At the ML-r²SCAN level, Sr24TaV15O64 (R3m) shows a hole eff. mass of 15.0 m_0. At the ML-r2SCAN with HSE06 band edges level, the point defect F_O in MgCd3O4 (P-43m) (in the growth that favours it most) (remark: further charges may be stable) shows a formation energy with the Fermi level at midgap of -0.94 eV. At the ML-HSEsol level, Ca6La5AlGa18O6S36 (P1) shows an estimated band gap of 3.47 eV. At the ML-r2SCAN+rVV10 level, cubic ZnSe (111)A/rhombohedral KErTe2 (0001) (remark: this method failed a lab check) shows an ideal work of separation of 0.40 J/m². According to ML-r²SCAN, the (001) surface plane of MgZn7Ti8Fe8S32 (Fmm2) has a surface energy σ of 0.57 J/m². According to ML-HSE, the point defect V_C in C11H7N5 (Cc) (remark: further charges may be stable) has a (1+/0) donor level above the valence band of 0.10 eV. According to ML-r²SCAN, TiCoAs (F-43m) (temperature: 300) has an average LTC at 300 K excluding isotope scattering, from r2SCAN Boltzmann transport calculations of 37 W/(m K). At the ML-r2SCAN+rVV10 level, BiSc3As2 (Cmcm) shows a bulk modulus K of 81 GPa. According to ML-r²SCAN, Sn3TaO8 (Immm) has a shear modulus μ of 94 GPa. At the ML-r2SCAN+U+rVV10 level, NaZr2Cl9 (P6_3/m) shows a bulk modulus K of 15.7 GPa. According to ML-r2SCAN with HSE06 band edges, the point defect As_Se in HgBeSe2 (Pna2_1) (in the growth that favours it most) (remark: further charges may be stable) has a formation energy with the Fermi level at midgap of 0.80 eV. According to ML-HSE, AlS2Cl3 (R-3m) has a high-frequency dielectric constant ε∞ of 3.14.